Estimates, from a fitted model

compound | ML-estimated energy gap [electron volts]
B1.5In4.5P, 0.66
Ba5Nb2Sb2O15, 3.70
LaNb3O9, 3.39
Sn2Sb2SeS4, 1.17
orthorhombic Rb2BeTiO4 [Pca21, no. 29], 4.97
In5AuC8, 1.37
CoP0.8As1.2O6, 3.42
TiSO, 1.18
Hf0.9Zr0.1O2, 5.53
FeSi0.63Ge0.37, 0.12
Mo0.96Cr0.04AgC2O7, 2.50
monoclinic Rb2TbI6 [C2/c, no. 15], 3.11
orthorhombic Gd0.93In1.07S3 [Cmcm, no. 63], 1.66
rhombohedral RbYO2 [R-3m, no. 166], 5.61
Ba3Er2P3.2As0.8S16, 3.07
ReOSe, 1.02
NaTb0.9Tm0.1Te2, 2.03
Rb2VAgAs2O9, 2.11
LuInO3, 3.65
KCsBi8S13, 1.07
BaNa2GeTe4, 1.39
TaCu2N3, 1.33
Sb0.2Bi0.8SeI, 1.35
SrCdSiSe4, 2.91